{"compound": "Rb5V2SbO10", "space_group": "I41md", "method": "ML-r²SCAN+U and HSE06", "static dielectric constant κ": 9}
{"compound": "Ag2InGaTe2Se2", "space_group": "C2", "method": "ML-r²SCAN and r²SCAN+rVV10", "static dielectric constant κ": 12}
{"compound": "F8Zn2Zr", "space_group": "I222", "method": "ML-r²SCAN and HSE06", "static dielectric constant κ": 9}
{"compound": "K2Co3S4", "space_group": "Ibam", "method": "ML-r²SCAN and HSE06", "static dielectric constant κ": 9}
{"compound": "CsC2AsH6S2", "space_group": "C2/c", "method": "ML-r²SCAN", "static dielectric constant κ": 4.8}
{"compound": "B22P3Se4", "space_group": "P-3m1", "method": "ML-r²SCAN and r²SCAN+rVV10", "static dielectric constant κ": 7}
{"compound": "Li2PrGaS4", "space_group": "I-42m", "method": "ML-HSEsol", "static dielectric constant κ": 13}
{"compound": "BaHgO7Ta2", "space_group": "P-1", "method": "ML-r²SCAN", "static dielectric constant κ": 37}
{"compound": "GaFeO3", "space_group": "Pnma", "method": "ML-r²SCAN+U and HSE06", "static dielectric constant κ": 22}
{"compound": "Li2O2", "space_group": "P-6", "method": "ML-r²SCAN", "static dielectric constant κ": 9}
{"compound": "BaMg4O5", "space_group": "C2/m", "method": "ML-r²SCAN+U and HSE06", "static dielectric constant κ": 19}
{"compound": "GaHfO5Sc", "space_group": "Pm", "method": "ML-r²SCAN", "static dielectric constant κ": 14}